Machine-learning estimates, not calculations

At the ML-HSE06 level, the H-As pair (H$_\text{i}$–As$_\text{Ga}$) in β-gallium(III) oxide (C2/m) shows a binding energy (As$_\text{Ga}^{2+}$ + H$_\text{i}^{1+}$ → (As$_\text{Ga}$-H$_\text{i}$)$^{3+}$, positive = bound) of -0.62 eV. At the ML-estimated HSE06 level, the H-Mg pair (H$_\text{i}$–Mg$_\text{Si}$) in zircon-type hafnium silicate shows a binding energy (Mg$_\text{Si}^{2-}$ + H$_\text{i}^{1+}$ → (Mg$_\text{Si}$-H$_\text{i}$)$^{1-}$, positive = bound) of 1.52 eV. According to ML-estimated HSE06, As on C's site next to interstitial N in 4H-SiC (P63mc) has a binding energy (neutral defects, positive = bound) of 1.47 eV. At the ML-estimated HSE06 level, Cl on O's site next to Te on O's site in α-Al2O3 (R-3c) shows a binding energy (Cl$_\text{O}^{1+}$ + Te$_\text{O}^{3+}$ → (Cl$_\text{O}$-Te$_\text{O}$)$^{4+}$, positive = bound) of -0.33 eV. According to ML-predicted HSE06, the P-As pair (P$_\text{Ga}$–As$_\text{N}$) in gallium nitride has a binding energy (As$_\text{N}^{0}$ + P$_\text{Ga}^{2+}$ → (As$_\text{N}$-P$_\text{Ga}$)$^{2+}$, positive = bound) of 0.47 eV. At the estimated HSE06 level, Ag on Si's site next to Ni on Si's site in diamond cubic Si (Fd-3m) shows a binding energy (Fermi energy at mid-gap, positive = bound) of 1.64 eV. At the ML-estimated HSE06 level, Fe on Hf's site next to interstitial Fe in monoclinic HfO2 (P21/c) shows a binding energy (Fe$_\text{Hf}^{0}$ + Fe$_\text{i}^{3+}$ → (Fe$_\text{Hf}$-Fe$_\text{i}$)$^{3+}$, positive = bound) of 1.12 eV. According to ML-predicted HSE06, the vacancy-C pair (V$_\text{Zr}$–C$_\text{O}$) in monoclinic zirconium dioxide (P2$_1$/c) has a binding energy (C$_\text{O}^{6+}$ + V$_\text{Zr}^{2-}$ → (C$_\text{O}$-V$_\text{Zr}$)$^{4+}$, positive = bound) of 6.32 eV. At the surrogate HSE06 level, the O-Li pair (O$_\text{i}$–Li$_\text{Si}$) in beta-silicon nitride shows a binding energy (Li$_\text{Si}^{1-}$ + O$_\text{i}^{0}$ → (Li$_\text{Si}$-O$_\text{i}$)$^{1-}$, positive = bound) of 1.61 eV. At the ML-HSE06 level, the As-Al pair (As$_\text{O}$–Al$_\text{Si}$) in α-quartz silica shows a binding energy (Al$_\text{Si}^{1+}$ + As$_\text{O}^{3+}$ → (Al$_\text{Si}$-As$_\text{O}$)$^{4+}$, positive = bound) of 5 eV. At the ML-predicted HSE06 level, the Li-Co pair (Li$_\text{i}$–Co$_\text{i}$) in germanium shows a binding energy (Co$_\text{i}^{1+}$ + Li$_\text{i}^{1+}$ + 2 e⁻ → (Co$_\text{i}$-Li$_\text{i}$)$^{0}$, positive = bound) of 0.02 eV. According to estimated HSE06, Al on B's site next to Li on B's site in BN (F-43m) has a binding energy (neutral defects, positive = bound) of 0.44 eV.